Predictions of a model fitted to DFT (not calculations):

When single-layer MoTe2/NbN(100) is calculated with ML-r²SCAN+rVV10 with HSE06 band edges (remark: this method failed a lab check), the barrier height ΦBn is 0.32 eV.